Calculated results with some random noise added

approximate HSE predicts that Al on Hf's site next to Sc on Hf's site in monoclinic HfO2 (P21/c) (remark: the host may rearrange around Al_Hf–Sc_Hf(0)) has a binding energy (positive if they attract) (between neutral defects) of 1.52 eV.

approximate HSE predicts that a B-on-C substitution next to a P-on-Si substitution in 3C-SiC has a binding energy (positive if they attract) (between neutral defects) of 3.09 eV.

approximate HSE predicts that C on N's site next to a vacancy of N in beta-Si3N4 (P63/m) has a binding energy (positive if they attract) (between neutral defects) of 1.78 eV.

approximate HSE predicts that a Ga-on-Ti substitution next to a Ga-on-Ti substitution in rutile TiO2 (remark: sensitive to the host's soft mode; Ga_Ti–Ga_Ti can rearrange into a lower defect) has a binding energy (positive if they attract) (Ga_Ti(0) + Ga_Ti(0) → Ga_Ti–Ga_Ti(0)) of -0.02 eV.

approximate HSE gives a Be-on-Ga substitution next to a Zn-on-Ga substitution in CuAu-I ordered InGaAs2 (compositionally ordered alloy) a binding energy (positive if they attract) (Be_Ga(-1) + Zn_Ga(-1) → Be_Ga–Zn_Ga(-2)) of -0.48 eV.

approximate HSE predicts that F on O's site next to Ga on Sn's site in alpha-SnO (P4/nmm) has a binding energy (positive if they attract) (between neutral defects) of 0.57 eV.

approximate HSE gives a Ge-on-Zr substitution next to a Ta-on-Zr substitution in monoclinic ZrO2 (P2_1/c, #14) a binding energy (positive if they attract) (Fermi level at mid-gap) of 0.28 eV.

approximate HSE gives an Y-on-Al substitution next to a N vacancy in 2H-AlN a binding energy (positive if they attract) (Fermi level at mid-gap) of 1.07 eV.

approximate HSE gives a Na-on-Sr substitution next to a Nb-on-Ti substitution in tetragonal SrTiO3 (remark: sensitive to the host's soft mode; the perfect host can distort, which the reference lacks) a binding energy (positive if they attract) (Fermi level at mid-gap) of 0.21 eV.

approximate HSE predicts that Be on Ga's site next to Ca on Ga's site in beta-Ga2O3 (C2/m) has a binding energy (positive if they attract) (Be_Ga(0) + Ca_Ga(0) → Be_Ga–Ca_Ga(0)) of 1.31 eV.

approximate HSE predicts that interstitial H next to interstitial O in cubic Y2O3 (Ia-3) has a binding energy (positive if they attract) (Fermi level at mid-gap) of 0.95 eV.

approximate HSE predicts that a vacancy of Ge next to interstitial O in diamond-cubic Ge (Fd-3m) has a binding energy (positive if they attract) (v_Ge(-1) + O_i(0) → v_Ge–O_i(-1)) of 0.95 eV.

approximate HSE predicts that a Be-on-In substitution next to a N-on-P substitution in ZB InP has a binding energy (positive if they attract) (Fermi level at mid-gap) of -0.56 eV.

approximate HSE predicts that As on N's site next to interstitial F in wurtzite GaN (P63mc) (remark: As_N–F_i can rearrange into a lower defect; F_i can rearrange into a lower defect) has a binding energy (positive if they attract) (Fermi level at the conduction band's bottom) of -0.06 eV.

approximate HSE predicts that an interstitial C atom next to an interstitial O atom in Si-I has a binding energy (positive if they attract) (between neutral defects) of 1.27 eV.

approximate HSE predicts that F on O's site next to S on O's site in wurtzite ZnO (P63mc) has a binding energy (positive if they attract) (F_O(+1) + S_O(0) → F_O–S_O(+1)) of -0.04 eV.